ML estimates

- BaO6SeSi (P312): ML-hybrid DFT (HSE06) reflectance below the gap 0.08
- MgO7Si2Sr2 (P-421m): ML-PBEsol+U largest longitudinal e 0.1 C/m²
- Rb2MnP2S6 (P21/c): ML-r2SCAN+rVV10 longitudinal sound speed 3.6 km/s
- AlC2Hf4Se (P-6m2): ML-DFT (r2SCAN) states at the Fermi level 0.19 per eV per atom
- Ba2Ga3Ir (Fmmm): ML-DFT (r2SCAN) elastic constant (C12) 35 GPa
- AlBaGe8InMg4Rb (R-3m): ML-DFT (r2SCAN) states at the Fermi level 0.22 per eV per atom
- body-centered cubic V(110)/hexagonal V2AlC(0001) stack: ML-r2SCAN+rVV10 shortest distance across 2.5 Å
- ZrTa2Ge (P4/nmm): ML-DFT (r2SCAN) zero point energy 29 meV/atom
- MoNb5Ru4 (P4/mmm): ML-DFT (r2SCAN) interband ε2 (0.75 eV) 58
- non-crystalline Hf0.83Si0.1Zr0.07O0.86N0.76: ML-r2SCAN with HSE06's shift (remark: a learned potential made the glass; this method failed a lab check) refractive index at 633 nm 2.41
- Ba2Ca3O12Ra4Sr3 (P21/c): ML-DFT (r2SCAN) volume 19 Å³/atom
- Sc3FeSiS7 (P63): ML-DFT (r2SCAN) transverse sound speed 3.3 km/s
- Al2As3Ga (Cc), arsenic-on-aluminum antisite, under the most favorable growth conditions for the defect: ML-r2SCAN+rVV10 with HSE06 band edges (remark: further charges may be stable) formation energy with Fermi level at valence band top (charge 0) 1.8 eV
- H2Sn2Te (R-3m): ML-r2SCAN+rVV10 shifted to the HSE06 gap refractive index at 589 nm (across c) 5.0
- Sr3AlInFe2Ir2O12 (Fdd2): ML-r2SCAN+rVV10 mean phonon frequency 337 cm-1
- Ba2CuFePb2Se6 (Pnc2): ML-r2SCAN+U magnetisation 0.00 T
- CaF2SbSr (I4mm): ML-DFT (r2SCAN) states at the Fermi level 0.14 per eV per atom
- Ag4LuH7 (R3m): ML-r2SCAN shifted to the HSE06 gap onset of direct absorption at 1 per μm 2.8 eV
- HfN4Na2U (P2/m): ML-DFT (r2SCAN) distance to the next conduction band 0.3 eV
- Al3La3O12Sc2 (Ia-3d): ML-DFT (r2SCAN) distance to the next conduction band 0.2 eV
- Ba2AgNbO6 (Fm-3m), at 300 K: ML-DFT (r2SCAN) four phonon percent of heat carrying phonons scattering 13
- S5Sc6Se (P-3m1): ML-DFT (r2SCAN) interband ε2 (5 eV) 5.4
- HfZr3S6 (C2/m): ML-DFT (r2SCAN) reflectance (633 nm) 40 %
- Ni2MgSi (P4/mmm): ML-DFT (r2SCAN) interband ε2 (0.75 eV) 17